Surrogate-model predictions

Fm-3m Co2FeSi (111) covered by P63/mmc Hf3Al3C5 (0001) by ML-predicted r²SCAN+rVV10 → ideal work of separation 4.04 J m-2
P4/mcc NbTe4 (100) covered by Fd-3m ScNi2 (110) by ML-predicted r²SCAN+rVV10 → ideal work of separation 2.21 J m-2
P42/mnm TaO2 (100) covered by I-4 Ni3P (101) by ML-predicted r²SCAN+rVV10 → ideal work of separation 1.63 J m-2
Fm-3m NbN(100) on P4/mmm CuAu(110) by ML-predicted r²SCAN+rVV10 → ideal work of separation 1.83 J m-2
F-43m CuCl(110) on Fm-3m Rb2O(110) by ML-predicted r²SCAN+rVV10 → ideal work of separation 0.98 J m-2
Hf-terminated orthorhombic perovskite-structured SrHfO3 (010) with an Au (001) overlayer by ML-predicted r²SCAN+rVV10 (remark: this method failed a lab check: a work of adhesion's change between two substrates) → ideal work of separation 1.06 J m-2
Im-3m Na (110) covered by I41md TaAs (103) by ML-predicted r²SCAN+rVV10 → ideal work of separation 1.18 J m-2
Pm-3m KMgF3 (100) covered by P21/c MoO2 (010) by ML-predicted r²SCAN+rVV10 (remark: this method failed a lab check: work of separation) → ideal work of separation 0.44 J m-2
P4/nmm TmOI (001) covered by Pnma TiSi (110) by ML-predicted r²SCAN+rVV10 (remark: this method failed a lab check: work of separation) → ideal work of separation 0.39 J m-2
P63/mmc Zr (0001) covered by Fd-3m ScNi2 (110) by ML-predicted r²SCAN+rVV10 → ideal work of separation 4.22 J m-2
I4/mmm Sr2TiO4(110) on P-3m1 SrZn2P2(10-11) by ML-predicted r²SCAN+rVV10 → ideal work of separation 0.65 J m-2
I41md NbAs (001) covered by Pm-3m HfIr3 (100) by ML-predicted r²SCAN+rVV10 → ideal work of separation 5.55 J m-2
P213 PdGa (100) covered by P63/mcm Ti5Si3 (10-10) by ML-predicted r²SCAN+rVV10 → ideal work of separation 3.38 J m-2
P63/mmc Er(10-10) on I41/amd YSi2(001) by ML-predicted r²SCAN+rVV10 → ideal work of separation 2.92 J m-2
P3121 GaPO4 (0001) covered by P63/mmc Mg (0001) by ML-predicted r²SCAN+rVV10 (remark: this method failed a lab check: work of separation) → ideal work of separation 2.22 J m-2
I4/mcm V5Si3(100) on Pm-3m NbO(100) by ML-predicted r²SCAN+rVV10 → ideal work of separation 4.14 J m-2
Pm-3n V3Sb(100) on P41212 SiO2(100) by ML-predicted r²SCAN+rVV10 (remark: this method failed a lab check: work of separation) → ideal work of separation 2.71 J m-2
P4/mmm CoPt (101) covered by Pm-3m Ba3SnO (110) by ML-predicted r²SCAN+rVV10 → ideal work of separation 1.42 J m-2
anti-CdI2-structured Nb2C (01−12) with a Ce (001) overlayer by ML-predicted r²SCAN+rVV10 (remark: this method has passed no lab check, and failed one on pairs that react) → ideal work of separation 3.05 J m-2
I41/amd TbPO4 (110) covered by P63/mmc InGaO3 (0001) by ML-predicted r²SCAN+rVV10 → ideal work of separation 0.92 J m-2
Fm-3m AcH2 (110) covered by P63/mmc Cr2AlC (10-10) by ML-predicted r²SCAN+rVV10 → ideal work of separation 1.35 J m-2
Fm-3m Ba2MgWO6 (111) covered by Pnma NdBO3 (011) by ML-predicted r²SCAN+rVV10 → ideal work of separation 1.85 J m-2
Fm-3m Tl2PtCl6 (111) covered by P63/mmc Tm (0001) by ML-predicted r²SCAN+rVV10 (remark: this method failed a lab check: work of separation) → ideal work of separation 2.76 J m-2
C2/c GdNbO4(110) on R-3m MgAl2Se4(0001) by ML-predicted r²SCAN+rVV10 → ideal work of separation 0.35 J m-2
scheelite-structured CaWO4 (112) with a Pd (111) overlayer by ML-predicted r²SCAN+rVV10 (remark: this method failed a lab check: a work of adhesion's change between two substrates) → ideal work of separation 0.8 J m-2
Al-terminated γ-LiAlO2-structured LiAlO2 (101) with a Pb (001) overlayer by ML-predicted r²SCAN+rVV10 (remark: this method failed a lab check: a work of adhesion's change between two substrates) → ideal work of separation 0.56 J m-2
Cmcm YGe(001) on Fd-3m YPt2(110) by ML-predicted r²SCAN+rVV10 → ideal work of separation 2.68 J m-2
Pm-3m Sc3InN(111) on P21/c Co2Al9(101) by ML-predicted r²SCAN+rVV10 → ideal work of separation 3.08 J m-2
P-31m PbSb2O6 (10-12) covered by I41/a SrMoO4 (001) by ML-predicted r²SCAN+rVV10 → ideal work of separation 0.86 J m-2
F-43m CdSe (110) covered by P-6m2 TaN (10-10) by ML-predicted r²SCAN+rVV10 (remark: this method failed a lab check: work of separation) → ideal work of separation 0.52 J m-2
Pm-3m Mg3NF3 (100) covered by F-43m ZrCoBi (110) by ML-predicted r²SCAN+rVV10 → ideal work of separation 0.95 J m-2
N-terminated δ-MoN-structured MoN (11−20) with a Ca (001) overlayer by ML-predicted r²SCAN+rVV10 (remark: this method has passed no lab check, and failed one on pairs that react) → ideal work of separation 2.42 J m-2